Neural-network predictions (not simulated directly).

Task: estimate the ML-r²SCAN+rVV10 result for Fm-3m CdO(100) on a R-3m BaTiF6(11-20) substrate (remark: this method failed a lab check).
Answer: work of separation 0.43 J m-2

Task: estimate the ML-hybrid DFT (HSE06) result for Zn5Te2SeS2 [R-3c].
Answer: estimated electronic band gap 1.53 eV

Task: estimate the ML-DFT (r2SCAN) result for the point defect V_In (q = 0) in Sc2InC [Cmcm] (In-rich).
Answer: formation energy 1.69 eV

Q: What does ML-r²SCAN on a learned potential's paths give for La vacancy hopping in LaAlS3 [R-3c] (ion charge: 3, path: the easiest)?
A: The migration barrier is 2.58 eV.

Q: What does ML-GW (G₀W₀@r²SCAN) give for CuMg2InS4 [Cm]?
A: The estimated electronic band gap is 1.16 eV.

Task: estimate the ML-DFT (r2SCAN) result for SrCo5P3 [Cmcm].
Answer: electrical resistivity at 300 K 81 micro-ohm cm

Task: estimate the ML-DFT (PBEsol) result for Ca6InGeN2 [Fm-3m].
Answer: ΔEf -0.78 eV/atom

Task: estimate the ML-DFT (r2SCAN) result for Cu and Ti on each other's sites in ZnCu3Ti4O12 [Cmmm] (charge: 0).
Answer: site-exchange energy for two neighboring atoms 0.78 eV

Task: estimate the ML-DFT (r2SCAN) result for Mg5Ga2S8 [C2].
Answer: B0 49.7 GPa

Q: What does ML-DFT (r2SCAN) give for Na2PoS2 [Cmc2_1]?
A: The effective mass of electrons is 0.39 m_e.

Q: What does ML-DFT (r2SCAN) give for V2MoPd5Pt3 [Cmc2_1]?
A: The ΔEf is -0.32 eV/atom.

Task: estimate the ML-r²SCAN with HSE06 band edges result for the point defect Zr_Zn in Zn2OS [P3] (in the growth that favours it most) (remark: further charges may be stable).
Answer: ΔHf (EF = E_VBM + Eg/2) 1.15 eV

Task: estimate the ML-hybrid DFT (HSE06) result for HfTeCl2 [Cmcm].
Answer: estimated electronic band gap 1.06 eV

Task: estimate the ML-DFT (r2SCAN) result for non-crystalline Si-Ti-O-N (cation ratio Si:Ti = 60:40, N/(N+O) = 0.24) (remark: a learned potential made the glass).
Answer: formation energy E_f -2.43 eV/atom

Task: estimate the ML-r²SCAN+rVV10 with HSE06 band edges result for ML HfSe2 in contact with Au(100) (remark: this method failed a lab check).
Answer: electron injection barrier 0.27 eV

Task: estimate the ML-hybrid DFT (HSE06) result for MgP7 (10-2) [P2_1/c] (from the bulk band edges).
Answer: ionisation energy 5.27 eV